Surrogate-model predictions

* HZO in Pc, Mn-In pair (Mn_Zr–In_Hf), an ordered alloy: ML-HSE06 (remark: shallow levels aren't counted) (2−/1−) thermodynamic transition level above the valence band edge 2.14 eV
* wurtzite GaN in P63mc, Si on Ga's site next to interstitial Cu: ML-predicted HSE06 (remark: shallow levels aren't counted) (2+/3+) thermodynamic transition level above the valence band edge 0.02 eV
* 2H-WS2 in P63/mmc, Cu on W's site next to P on S's site: surrogate HSE06 E_b (positive if bound) for Cu_W (q = -1) + P_S (q = -1) → (Cu_W–P_S) (q = -2) 0.15 eV
* tetragonal tin monoxide in P4/nmm, interstitial Ge diffusion, +2 charge state: surrogate HSE06 migration barrier 0.97 eV
* zinc-blende gallium arsenide in F-43m, W-Cd pair (W_Ga–Cd_Ga): estimated HSE06 (remark: shallow levels aren't counted) (1−/0) thermodynamic transition level above the valence band edge 1.27 eV
* tetragonal zirconium dioxide in P4₂/nmc, interstitial B diffusion, -1 charge state: ML-estimated HSE06 migration barrier 1.66 eV
* wurtzite ZnO in P63mc, B on Zn's site next to S on O's site: ML-HSE06 E_b (positive if bound) for neutral defects 0.39 eV
* boron nitride in F-43m, Li-vacancy pair (Liᵢ–V_B): ML-predicted HSE06 E_b (positive if bound) for Fermi level in the middle of the gap 4.93 eV
* corundum aluminum oxide in R-3c, migration of the Li_Al–V_Al pair, -5 charge state: surrogate r2SCAN migration barrier 2.16 eV
* cubic boron monoarsenide, pair made of As-site Si and As-site Br: ML-HSE06 (remark: shallow levels aren't counted) (1−/0) thermodynamic transition level below the conduction band edge 0.15 eV
* Y3Al5O12 in Ia-3d, Ge migration by the interstitial mechanism, garnet, charge -2: ML-estimated HSE06 migration barrier 0.83 eV
* β-silicon nitride, Mg-As pair (Mg_Si–As_N): surrogate HSE06 E_b (positive if bound) for Fermi level at the conduction band minimum -0.36 eV
* alpha-quartz SiO2 in P3221, vacancy of O next to interstitial Cu: surrogate HSE06 (remark: shallow levels aren't counted) (1+/3+) thermodynamic transition level above the valence band edge 1.3 eV
* anatase titanium dioxide, La-As pair (La_Ti–As_Ti): ML-predicted HSE06 E_b (positive if bound) for As_Ti (q = +1) + La_Ti (q = -1) → (As_Ti–La_Ti) (q = 0) 0.35 eV
* fluorite-type calcium fluoride in Fm-3m, interstitial Mo diffusion, +2 charge state: ML-predicted HSE06 migration barrier 2.02 eV
* rutile germania in P4₂/mnm, Na-vacancy pair (Naᵢ–V_O): ML-estimated HSE06 E_b (positive if bound) for Fermi level at the valence band maximum -0.53 eV
* 2H-tungsten diselenide, Se-C pair (Se_W–C_Se): ML-HSE06 (remark: shallow levels aren't counted) (2−/1−) thermodynamic transition level above the valence band edge 1.24 eV
* 2H-molybdenum disulphide, N-K pair (Nᵢ–Kᵢ): surrogate HSE06 E_b (positive if bound) for neutral defects 1.41 eV
* 4H-silicon carbide in P6₃mc, F-Au pair (F_C–Au_C): ML-estimated HSE06 E_b (positive if bound) for neutral defects 3.57 eV
* bixbyite indium(III) oxide in Ia-3, O-F pair (Oᵢ–Fᵢ): ML-estimated HSE06 E_b (positive if bound) for neutral defects 0.77 eV
* ferroelectric orthorhombic hafnia, Si-I pair (Si_Hf–I_O): ML-predicted HSE06 E_b (positive if bound) for I_O (q = +5) + Si_Hf (q = +1) → (I_O–Si_Hf) (q = +6) 1.63 eV
* rhombohedral LAO, Cr-Se pair (Crᵢ–Se_O): estimated HSE06 (remark: shallow levels aren't counted) (0/1+) thermodynamic transition level above the valence band edge 4.01 eV
* ZrSiO4 in I41/amd, B on Si's site next to a vacancy of Si: ML-predicted HSE06 E_b (positive if bound) for neutral defects 0.9 eV
* rock-salt magnesium oxide in Fm-3m, interstitial Sn diffusion, neutral: ML-predicted r2SCAN migration barrier 0.68 eV
* cuprite (copper(I) oxide), Si-Na pair (Si_O–Na_Cu): ML-estimated HSE06 (remark: shallow levels aren't counted) (0/1+) thermodynamic transition level above the valence band edge 0.39 eV
* wurtzite AlN in P63mc, Ge on Al's site next to Sn on Al's site: ML-estimated HSE06 (remark: shallow levels aren't counted) (2−/0) thermodynamic transition level above the valence band edge 4.92 eV
* hexagonal La2O3 in P-3m1, N on O's site next to interstitial Mn: ML-predicted HSE06 (remark: shallow levels aren't counted) (2−/1−) thermodynamic transition level above the valence band edge 4.58 eV
* diamond cubic Si in Fd-3m, S on Si's site next to interstitial Ni: surrogate HSE06 (remark: shallow levels aren't counted) (1+/2+) thermodynamic transition level above the valence band edge 0.39 eV
* β-gallium(III) oxide in C2/m, Cu-Si pair (Cuᵢ–Si_O): ML-estimated HSE06 (remark: shallow levels aren't counted) (0/1+) thermodynamic transition level above the valence band edge 3.03 eV
* sinoite (disilicon dinitride oxide), vacancy-Cl pair (V_N–Cl_O): estimated HSE06 E_b (positive if bound) for Fermi level in the middle of the gap 1.62 eV
* wurtzite beryllium oxide, Co-B pair (Coᵢ–B_Be): ML-HSE06 (remark: shallow levels aren't counted) (0/2+) thermodynamic transition level above the valence band edge 5.88 eV
* cubic zinc sulphide, C-Sn pair (Cᵢ–Sn_Zn): estimated HSE06 (remark: shallow levels aren't counted) (2−/0) thermodynamic transition level above the valence band edge 2.94 eV